Machine-learning estimates, not calculations

According to ML-r2SCAN+rVV10, ThTe(110) on top of Ca$_{3}$WO$_{6}$(010) (remark: this method failed a lab check: work of separation) has an interfacial work of separation of 1.9 J m⁻².